Estimates for ideal, clean interfaces

Calculations on Sn(110) covered by ZrAl3(001) with ML-estimated r2SCAN+rVV10 yield a W_sep of 1.79 J/m^2. Calculations on InOF(100) covered by YCo5(0001) with ML-estimated r2SCAN+rVV10 (remark: this method failed a lab check: work of separation) yield a W_sep of 2.43 J/m^2.